Compound, Symmetry, Theory, Static permittivity
Cu4 O8 Si1 Zr1, P3, "ML-r2SCAN+U, with HSE06's ε∞", 13
Mg1 Mo1 O6 Pb2, P2₁/c, ML-DFT (r2SCAN), 81
La2SnS4, I-42d, ML-r2SCAN and HSE06, 42
La(CO3)F, P-62c, ML-r2SCAN and HSE06, 12